ML-r²SCAN gives Sr3Pd2Se6 (C2/c) a static dielectric constant of 16.4.